Rough figures, taken from calculations and perturbed at random.

In the case of an interstitial H atom complexed with Cd substituting for Ga (H_{i}–Cd_{Ga}) in hexagonal GaN, the binding energy for neutral defects (isolated defects minus complex) from approximate HSE06 is 3.6 eV.
Here the work of separation for PbTi3O7(101)/LaBr3(10-10) is given by approximate r²SCAN+rVV10 as about 1.0 J m-2.
Here the metastable (2-/3-) CTL below the CBM for Sc on Hf's site next to a vacancy of O in HfO2 (Pca21) is given by approximate HSE06 as 0.17 eV.
The short answer is that the approximate r²SCAN (VASP, relaxed) electron SBH shift for In_Si at the a-Ti0.50Si0.50/Si contact (sample 9, plane 1, site 2, neighbours: 5 Ti, 2 Si) is 0.2 eV.
Approximate HSE06 puts the binding energy for neutral defects (isolated defects minus complex) for Hf on Ga's site next to Hf on Ga's site in β-Ga2O3 (C2/m) at about -0.11 eV.
If you need the (4+/3+) CTL below the CBM for W on Hf's site next to a vacancy of O in HfZrO4 (Pc, an ordered alloy), approximate HSE06 gives 2.59 eV.
This section concerns TaS2/ML SnO, whose unrelaxed separation energy per unit area in approximate r²SCAN+rVV10 is about 0.2 J m-2.
Approximate HSE06 predicts the metastable (0/-) CTL below the CBM for N substituting for O complexed with F substituting for O (N_{O}–F_{O}) in hexagonal La2O3 to be 0.50 eV.
At the approximate HSE06 level, the binding energy for neutral defects (isolated defects minus complex) for Ga substituting for Al complexed with Ga substituting for Al (Ga_{Al}–Ga_{Al}) in θ-Al2O3 is about 0.3 eV.
Density functional theory with approximate r²SCAN+rVV10 with HSE06 band edges puts the barrier height for holes going from the film to the substrate for MgAl2O4(100) on AgBr(100) at about -2.3 eV.
We consider an In3Be gate electrode on ZrO2 (remark: a learned potential made the glass), for which the approximate r2SCAN unrelaxed interfacial separation energy per unit area is about 1.14 J m-2.
The barrier to long-range migration in three dimensions for vacancy-assisted diffusion of substitutional Sb on Si sites in SiC (F-43m, 3C, neutral charge state, unpaired electrons: 1), according to approximate r2SCAN, is about 4.36 eV.
The approximate r2SCAN value of the band offset shift (InAs − GaSb) for the InAs/GaSb(001) heterojunction with an interfacial Sc_Ga defect (areal density 1.33 × 10¹⁴ cm⁻²) is about 0.00 eV.
